Estimates, from a fitted model

For each compound: ML-estimated fundamental band gap [eV]; ML-estimated room-temperature thermal conductivity [W/(m K)]; ML-estimated energy of formation [eV per atom]; ML-estimated polycrystalline bulk modulus [GPa]
K0.5Cs0.5AuI4O12 | 2.59 1.03 -0.48 28.2
ScCdClO2 | 4.27 4.62 -2.59 83
C5S1.8Se1.2N5Cl | 3.36 2.09 0.41 10.5
Mn0.9Cs0.1Se | 2.22 1.80 -0.88 31.4
CsGe5YO12 | 4.89 2.30 -2.29 87
In6Pb5Se12S2 | 1.08 0.61 -0.59 45.1
Ba2Hg0.6Zn0.4Se3 | 2.12 0.58 -1.70 41.2
Cs4PBiCl12 | 3.20 0.325 -1.58 13.0
La2CdHg3Te7 | 0.91 0.427 -0.83 34.2
CaSnNO | 1.94 5.7 -1.53 90
Gd2IrZnO6 | 1.10 3.65 -2.54 173
FeBi2S4 | 0.65 1.09 -0.42 40.0
Fe0.8835Al0.0465O | 1.18 4.68 -1.57 167
Ag2(TeO2)3(P2O7)2 | 3.09 2.76 -1.68 75
In0.02TePb0.98 | 0.33 1.91 -0.36 40.5
DyGe0.94Si0.06Se3 (R-3) | 1.69 1.37 -1.20 41.8